Surrogate-model predictions

- I4/mmm Y2BiO2(001) on Pm-3m LaAlO3(110): ML-predicted r²SCAN+rVV10 (remark: this method failed a lab check: work of separation) work of separation 1.68 J/m²
- LiI(111) [Fm-3m] with a HfO2(111) [Fm-3m] overlayer: ML-predicted r²SCAN+rVV10 work of separation 0.58 J/m²
- GeS(001) [Pnma] with a Cu2SiS3(010) [Cc] overlayer: ML-predicted r²SCAN+rVV10 work of separation 0.53 J/m²
- RuAl(110)/N-terminated Ta2N(11−21): ML-predicted r²SCAN+rVV10 (remark: this method has passed no lab check, and failed one on pairs that react) work of separation 3.3 J/m²
- ZnAl2S4(110) [Fd-3m] with a Co2MnGa(110) [Fm-3m] overlayer: ML-predicted r²SCAN+rVV10 (remark: this method failed a lab check: work of separation) work of separation 1.44 J/m²
- B13C2(01-12) [R-3m] with a Pd4Se(110) [P-421c] overlayer: ML-predicted r²SCAN+rVV10 work of separation 3.68 J/m²
- Tm(10-11) [P63/mmc] with a MnAs(10-10) [P63/mmc] overlayer: ML-predicted r²SCAN+rVV10 work of separation 2.85 J/m²
- InAs(111)A [F-43m] with a LaNi2(111) [Fd-3m] overlayer: ML-predicted r²SCAN+rVV10 (remark: this method failed a lab check: work of separation) work of separation 2.48 J/m²
- Ti2O(0001) [P-3m1] with a Zr3O(0001) [R-3c] overlayer: ML-predicted r²SCAN+rVV10 work of separation 4.22 J/m²
- Ta3AlC2(0001) [P63/mmc] with a PdAs2(111) [Pa-3] overlayer: ML-predicted r²SCAN+rVV10 work of separation 3.51 J/m²
- Tl(0001) on In2O3(01−12) (corundum structure): ML-predicted r²SCAN+rVV10 (remark: this method failed a lab check: a work of adhesion's change between two substrates) work of separation 0.92 J/m²
- Pmmn Cu3Al(100) on Fd-3m LiZn(111): ML-predicted r²SCAN+rVV10 work of separation 1.76 J/m²
- Im-3m W(100) on C2/m Ni3Sn4(20-1): ML-predicted r²SCAN+rVV10 work of separation 3.91 J/m²
- BaAgP(0001) [P63/mmc] with an Au(100) [Fm-3m] overlayer: ML-predicted r²SCAN+rVV10 (remark: this method failed a lab check: work of separation) work of separation 1.04 J/m²
- Mo2C(010) [Pbcn] with a W(110) [Im-3m] overlayer: ML-predicted r²SCAN+rVV10 work of separation 5.42 J/m²
- K2PtCl4(201) [P4/mmm] with a Co(100) [Fm-3m] overlayer: ML-predicted r²SCAN+rVV10 (remark: this method failed a lab check: work of separation) work of separation 0.65 J/m²
- BaO(100) [Fm-3m] with a Ru(0001) [P63/mmc] overlayer: ML-predicted r²SCAN+rVV10 (remark: this method failed a lab check: work of separation) work of separation 0.88 J/m²
- Ba2ZrS4(001) [I4/mmm] with a Tc(0001) [P63/mmc] overlayer: ML-predicted r²SCAN+rVV10 (remark: this method failed a lab check: work of separation) work of separation 1.62 J/m²
- Ti2C(100) [Fd-3m] with a ThRh3(100) [Pm-3m] overlayer: ML-predicted r²SCAN+rVV10 work of separation 4.47 J/m²
- Cs2S(101) [Pnma] with a NbN(10-10) [P-6m2] overlayer: ML-predicted r²SCAN+rVV10 (remark: this method failed a lab check: work of separation) work of separation 0.56 J/m²
- FeP2(101) [Pnnm] with a MoN(10-10) [P63mc] overlayer: ML-predicted r²SCAN+rVV10 (remark: this method failed a lab check: work of separation) work of separation 3.17 J/m²
- ZnS(110) [F-43m] with a Ti(10-10) [P63/mmc] overlayer: ML-predicted r²SCAN+rVV10 (remark: this method failed a lab check: work of separation) work of separation 2.62 J/m²
- LaLuO3(001) [Pnma] with a CuInSe2(110) [I-42d] overlayer: ML-predicted r²SCAN+rVV10 work of separation 1.21 J/m²
- In2Ge2O7(010) [C2/m] with a ZnCN2(110) [I-42d] overlayer: ML-predicted r²SCAN+rVV10 work of separation 1 J/m²